Surrogate-model predictions

| Compound | Method | Remark | Result |
|---|---|---|---|
| CaTi2O4 (010) (Cmcm) on a ZnSiN2 (100) (Pna21) substrate | surrogate r²SCAN+rVV10 | this method failed a lab check: work of separation | separation work 2.45 J/m2 |
| Pm-3m SmRh(111) on R-3m Bi2Te3(0001) | surrogate r²SCAN+rVV10 | this method failed a lab check: work of separation | separation work 1.94 J/m2 |
| BaO-terminated BaTiO3 (001)–Pb (111) interface | surrogate r²SCAN+rVV10 | this method failed a lab check: a work of adhesion's change between two substrates | ideal work of separation (W_sep) 0.42 J/m2 |
| TiAl-terminated Ti3AlN (111)–CoAl (110) interface | surrogate r²SCAN+rVV10 | this method has passed no lab check, and failed one on pairs that react | ideal work of separation (W_sep) 4.22 J/m2 |
| Yb3Si5 (10-11) (P-62m) on an AgInS2 (101) (I-42d) substrate | surrogate r²SCAN+rVV10 | this method failed a lab check: work of separation | separation work 1.73 J/m2 |
| Al (100) (Fm-3m) on a ZnSiAs2 (100) (I-42d) substrate | surrogate r²SCAN+rVV10 | this method failed a lab check: work of separation | separation work 1.02 J/m2 |
| HoTe (100) (Fm-3m) on a PdCu3 (110) (Pm-3m) substrate | surrogate r²SCAN+rVV10 | - | separation work 2.16 J/m2 |
| TaN-terminated ε-TaN-structured TaN (11−21)–Sr (111) interface | surrogate r²SCAN+rVV10 | this method has passed no lab check, and failed one on pairs that react | ideal work of separation (W_sep) 1.96 J/m2 |
| Y5Ge3 (0001) (P63/mcm) on a GeTe (111) (Fm-3m) substrate | surrogate r²SCAN+rVV10 | this method failed a lab check: work of separation | separation work 2.3 J/m2 |
| Pm-3n Mo3Si(111) on Fd-3m Si(111) | surrogate r²SCAN+rVV10 | this method failed a lab check: work of separation | separation work 4.28 J/m2 |
| NiAs (10-10) (P63/mmc) on an AlN (10-10) (P63mc) substrate | surrogate r²SCAN+rVV10 | this method failed a lab check: work of separation | separation work 1.47 J/m2 |
| TiAl-terminated Ti3AlN (001)–TiAl (101) interface | surrogate r²SCAN+rVV10 | this method has passed no lab check, and failed one on pairs that react | ideal work of separation (W_sep) 3.1 J/m2 |
| P63/mmc Zr(0001) on I4/mcm Ta2B(001) | surrogate r²SCAN+rVV10 | - | separation work 4.51 J/m2 |
| P4/mmm NbIr(101) on Fm-3m Pd(111) | surrogate r²SCAN+rVV10 | - | separation work 4.97 J/m2 |
| Ti2C (100) (Fd-3m) on a Ti8C5 (01-12) (R-3m) substrate | surrogate r²SCAN+rVV10 | - | separation work 4.56 J/m2 |
| GdGaO3 (100) (Pnma) on a K2Se (110) (Fm-3m) substrate | surrogate r²SCAN+rVV10 | - | separation work 1.03 J/m2 |
| BP (111)B (F-43m) on a Na2O (111) (Fm-3m) substrate | surrogate r²SCAN+rVV10 | - | separation work 1.38 J/m2 |
| GaAs (110) (F-43m) on a Ba3MgNb2O9 (11-20) (P-3m1) substrate | surrogate r²SCAN+rVV10 | - | separation work 1.03 J/m2 |
| Mo2N (101) (I41/amd) on a Pd (100) (Fm-3m) substrate | surrogate r²SCAN+rVV10 | - | separation work 4.66 J/m2 |
| TiSi2 (111) (Fddd) on a Li2CN2 (100) (I4/mmm) substrate | surrogate r²SCAN+rVV10 | this method failed a lab check: work of separation | separation work 0.58 J/m2 |
| NbN (100) (Fm-3m) on a W2C (111) (Pbcn) substrate | surrogate r²SCAN+rVV10 | - | separation work 3.37 J/m2 |
| CoPt (001) (P4/mmm) on an InF3 (10-14) (R-3c) substrate | surrogate r²SCAN+rVV10 | this method failed a lab check: work of separation | separation work 1.61 J/m2 |
| Y(0001) on Ni2Si(101) (Co2Si structure) | surrogate r²SCAN+rVV10 | this method has passed no lab check, and failed one on pairs that react | ideal work of separation (W_sep) 3.63 J/m2 |
| Nb3Sn (110) (Pm-3n) on a LuNbO4 (010) (C2/c) substrate | surrogate r²SCAN+rVV10 | this method failed a lab check: work of separation | separation work 1.6 J/m2 |
| Nb2O5 (100)–Sr (111) interface | surrogate r²SCAN+rVV10 | this method failed a lab check: a work of adhesion's change between two substrates | ideal work of separation (W_sep) 1.99 J/m2 |
| Ru (10-11) (P63/mmc) on a Th3Sb4 (110) (I-43d) substrate | surrogate r²SCAN+rVV10 | this method failed a lab check: work of separation | separation work 3 J/m2 |
| Al (111) (Fm-3m) on a Cu3Ge (100) (Pmmn) substrate | surrogate r²SCAN+rVV10 | - | separation work 2.28 J/m2 |
| TiO2 (100) (P42/mnm) on a La2O3 (01-11) (P-3m1) substrate | surrogate r²SCAN+rVV10 | - | separation work 1.18 J/m2 |
| Cu (100) (Fm-3m) on an Y3Ge4 (001) (Cmcm) substrate | surrogate r²SCAN+rVV10 | - | separation work 2.26 J/m2 |
| P-421c Pd4S(001) on I41/a SrMoO4(112) | surrogate r²SCAN+rVV10 | this method failed a lab check: work of separation | separation work 1.04 J/m2 |
| Pmmn Cu3Ge(001) on P4/mmm PdHg(101) | surrogate r²SCAN+rVV10 | - | separation work 2.24 J/m2 |
| CrB4 (001) (Pnnm) on a ThP (100) (Fm-3m) substrate | surrogate r²SCAN+rVV10 | - | separation work 2.32 J/m2 |